Estimates for ideal, clean interfaces

| formula | method | remark | work of separation [J/m²] |
|---|---|---|---|
| Ta₂N(0001)/Pt₂Te₃(0001) interface | surrogate r2SCAN+rVV10 | - | 2.2 |
| Pt₃Ge(112)/Ge(110) interface | surrogate r2SCAN+rVV10 | this method failed a lab check: work of separation | 2.5 |
| Zn(0001)–SnO₂(101) interface | surrogate r2SCAN+rVV10 | this method failed a lab check: a work of adhesion's change between two substrates | 1.4 |
| TmMg(110)/GaS(0001) interface | surrogate r2SCAN+rVV10 | this method failed a lab check: work of separation | 1.2 |
| P63/mmc Ti(0001) on Pnma Ru2Si(010) | surrogate r2SCAN+rVV10 | - | 5.5 |
| P63/mmc WB2(10-12) on Fm-3m KCl(100) | surrogate r2SCAN+rVV10 | this method failed a lab check: work of separation | 0.6 |
| Al(111)/SrSn(001) interface | surrogate r2SCAN+rVV10 | - | 1.1 |
| SrNbO₃(100)/NbO(110) interface | surrogate r2SCAN+rVV10 | - | 2.6 |
| FeSn(101̄0)/Ti₂O₃(0001) interface | surrogate r2SCAN+rVV10 | - | 1.9 |
| LaOF(101)/t-HfO₂(101) interface | surrogate r2SCAN+rVV10 | - | 1.3 |
| Nb₅B₆(010)/CuS(0001) interface | surrogate r2SCAN+rVV10 | - | 3.8 |
| CuZn(110) on Ca-ended CaZrO3(010) (orthorhombic perovskite structure) | surrogate r2SCAN+rVV10 | this method failed a lab check: a work of adhesion's change between two substrates | 1 |
| Bi₂O₂Se(112)/Ag₂BaSnS₄(010) interface | surrogate r2SCAN+rVV10 | - | 0.4 |
| AlInAs₂(112) [zincblende (110)]/Ba₂CaWO₆(112) interface | surrogate r2SCAN+rVV10 | - | 1.3 |
| ThNi₂(0001)/NdPt₂(111) interface | surrogate r2SCAN+rVV10 | - | 3.8 |
| YPt₃(100)/ZnGeAs₂(100) interface | surrogate r2SCAN+rVV10 | this method failed a lab check: work of separation | 2.9 |
| Ti(101̄1)/K₂Pt(110) interface | surrogate r2SCAN+rVV10 | this method failed a lab check: work of separation | 2.1 |
| PdHg(101)/NiSb(0001) interface | surrogate r2SCAN+rVV10 | - | 2.5 |
| KCl(110)/PbSe(100) interface | surrogate r2SCAN+rVV10 | - | 0.3 |
| Mo₂GaC(0001)/HfTe₅(021) interface | surrogate r2SCAN+rVV10 | - | 2.3 |
| Fm-3m Co2MnGa(110) on Pnma Sb2Se3(100) | surrogate r2SCAN+rVV10 | this method failed a lab check: work of separation | 1.7 |
| tetragonal GeO₂(100)/SrMg₂N₂(101̄1) interface | surrogate r2SCAN+rVV10 | - | 1 |
| ScAs(100)/TaP(101) interface | surrogate r2SCAN+rVV10 | - | 1.4 |
| Fm-3m Co2MnGa(100) on I4/mcm Mo2B(001) | surrogate r2SCAN+rVV10 | - | 6 |
| PtS₂(0001)/cubic GaN(110) interface | surrogate r2SCAN+rVV10 | - | 0.5 |
| P63/mmc Os(0001) on Fddd Sc2Te3(001) | surrogate r2SCAN+rVV10 | this method failed a lab check: work of separation | 1.7 |
| TiB(101)/ZrW₂(100) interface | surrogate r2SCAN+rVV10 | - | 5 |
| Fm-3m CdF2(111) on Fd-3m MgAl2O4(111) | surrogate r2SCAN+rVV10 | - | 2.1 |
| TmMg(100)/Ti₃AlC(100) interface | surrogate r2SCAN+rVV10 | - | 2.6 |
| SrMg₂Sb₂(0001)/FeP₂(101) interface | surrogate r2SCAN+rVV10 | - | 1.3 |
| Rh(111)/Ti₉Se₂(010) interface | surrogate r2SCAN+rVV10 | - | 3.9 |
| PdGa(100)/Cu₂ZnSnS₄(001) interface | surrogate r2SCAN+rVV10 | this method failed a lab check: work of separation | 1.1 |